compound & space group & method & plasmonic quality −ε1/ε2 at 633 nm \\
\hline
Ba2Au3Zn4In & P-4m2, tetragonal & ML-DFT (r2SCAN) & 0.57 \\
Zn17Ga4Ag6Bi3Au15 & P63/mmc, hexagonal & ML-DFT (r2SCAN) & 0.89 \\
CaPtCuGe2 & I-4m2, tetragonal & ML-DFT (r2SCAN) & 0.39 \\
YCu8In2 & C2/m, monoclinic & ML-DFT (r2SCAN) & 0.65 \\
SmTi6 & P4/nbm, tetragonal & ML-DFT (r2SCAN) & 0.08 \\
Ca13MnZn4Cu2 & C2/c, monoclinic & ML-DFT (r2SCAN) & 1.25 \\
Y2MnAl3Si9Ir8 & Pm, monoclinic & ML-DFT (r2SCAN) & 0.00 \\
La3Mg4Ga3Pd5 & P63/mmc, hexagonal & ML-DFT (r2SCAN) & 0.50 \\
Pd8ZnP2 & C2/m, monoclinic & ML-DFT (r2SCAN) & 0.23 \\
VNi9Si2 & P4/mmm & ML-DFT (r2SCAN) & 0.29 \\
BaPdAgSi2 & P4/nmm, tetragonal & ML-DFT (r2SCAN) & 0.67 \\
TbTa2V6Se60 & Cmmm, orthorhombic & ML-DFT (r2SCAN) & 0.00 \\